Machine-learning estimates, not calculations

Compound, Space group, System, Method, Result
4H-SiC, -, O_Si substitutional defect paired with Au on the Si sublattice at nearest-neighbour distance, ML-estimated HSE06, binding energy of the pair in charge state -3 0.87 eV
HfZrO4, Pc, "Li-on-Zr substitution as a nearest neighbour of the W-on-Zr substitution, an ordered alloy", estimated HSE06, binding energy of the -5 complex -0.6 eV
cubic BAs, F-43m, substitutional Cl on the As site as a nearest neighbour of the O interstitial, ML-estimated HSE06, E_B (neutral) 0.82 eV
monoclinic HfO2, -, nitrogen substituting for oxygen next to nitrogen in place of one oxygen atom, estimated HSE06, binding energy (Fermi level at mid-gap) -0.29 eV
monoclinic zirconia, P2_1/c, complex formed by selenium incorporated on the oxygen sublattice and a vanadium interstitial, estimated HSE06, binding energy (positive if they attract) (between neutral defects) 0.4 eV
bulk 2H-MoS2, -, O on S's site next to interstitial F, ML-estimated HSE06, binding energy (attraction positive) for O_S(0) + F_i(-1) → O_S–F_i(-1) 0.34 eV
hexagonal La2O3, P-3m1, nearest-neighbour configuration of As occupying one O site and Sc on the La sublattice, ML-HSE06, defect-pair binding energy for As_O(0) + Sc_La(0) → As_O–Sc_La(0) 0.75 eV
ZrSiO4, I41/amd, H interstitial beside Mg substituting for Zr, ML-predicted HSE06, neutral complex dissociation energy 5.79 eV
diamond cubic Si, Fd-3m, nearest-neighbour pair of Te at a site normally held by Si and interstitial Fe, estimated HSE06, binding energy evaluated at the conduction band's bottom 0.43 eV
β-Si3N4, -, Hf replacing a Si atom next to a Mn atom occupying a Si site, ML-HSE06, binding energy (positive if they attract) (between neutral defects) 0.27 eV
rutile TiO2, -, P-on-O substitution adjacent to Sr occupying one Ti site, surrogate HSE06, energy gain upon P_O(+5) + Sr_Ti(-2) → P_O–Sr_Ti(+3) 0.96 eV
rock-salt MgO, -, Ti-on-Mg substitution with the Li interstitial as its nearest neighbour, estimated HSE06, binding energy (positive if they attract) (Ti_Mg(0) + Li_i(+1) → Ti_Mg–Li_i(+1)) 0.24 eV
wurtzite GaN, -, V_Ga-N_i pair, ML-estimated HSE06, charge-conserving binding energy for v_Ga(-2) + N_i(0) → v_Ga–N_i(-2) 3.19 eV
rutile SnO2, P42/mnm, interstitial Mn atom next to the La-on-Sn substitution, ML-HSE06, "complex binding energy, La_Sn(-1) + Mn_i(+1) → La_Sn–Mn_i(0) 0.87 eV"
"In0.5Ga0.5As, with In and Ga in alternate (001) planes (the real alloy is mostly random)", -, F_As substitution paired with W replacing an In atom, estimated HSE06, binding energy (positive if they attract) (Fermi level at mid-gap) 0.38 eV
germanium, -, Mo_Ge-Zn_Ge complex, estimated HSE06, pair binding energy (Mo_Ge(+2) + Zn_Ge(-2) → Mo_Ge–Zn_Ge(0)) 1.48 eV
alpha-quartz SiO2, P3221, Nb_Si-Zr_Si pair, ML-HSE06, binding energy (positive if they attract) (Nb_Si(+1) + Zr_Si(0) → Nb_Si–Zr_Si(+1)) 0.13 eV
alpha-Al2O3, R-3c, 1NN complex of Li on the Al sublattice with the Na interstitial, estimated HSE06, "energy lowering upon pairing, Li_Al(0) + Na_i(+1) → Li_Al–Na_i(+1) 0.8 eV"
wurtzite ZnO, P63mc, La on Zn's site next to Lu on Zn's site, ML-estimated HSE06, binding energy for all-neutral constituents -0.38 eV
zinc-blende GaAs, -, vacancy of Ga next to interstitial Ni, ML-predicted HSE06, binding energy (positive if they attract) (v_Ga(-3) + Ni_i(0) → v_Ga–Ni_i(-3)) 0.82 eV
cubic BN, -, one Ni atom in an interstitial position with the Be interstitial as its nearest neighbour, ML-predicted HSE06, binding energy of the pair in charge state +2 0.77 eV
diamond, -, first-neighbour pair formed by a single Sn atom replacing C and an extra K atom between lattice sites, estimated HSE06, Fermi-level-dependent binding energy at the conduction band's bottom 0.3 eV
sphalerite ZnTe, -, Fe in place of one Zn atom next to a Be_i interstitial, estimated HSE06, Fermi-level-dependent binding energy at the conduction band's bottom 0.33 eV
bixbyite In2O3, Ia-3, nearest-neighbour configuration of substitutional Nb on the In site and N at a site normally held by O, ML-predicted HSE06, neutral complex dissociation energy 2.02 eV
2H-WS2, P63/mmc, lanthanum in place of one tungsten atom next to selenium replacing a sulfur atom, ML-predicted HSE06, charge-conserving binding energy for La_W(+1) + Se_S(0) → La_W–Se_S(+1) 0.17 eV
zinc-blende AlAs, -, Ti-on-Al substitution next to the K interstitial, ML-HSE06, binding energy of the neutral pair 0.81 eV
zinc-blende InP, -, nearest-neighbour configuration of the B-on-In substitution and the V_In defect, estimated HSE06, binding energy of the pair in charge state -2 0.15 eV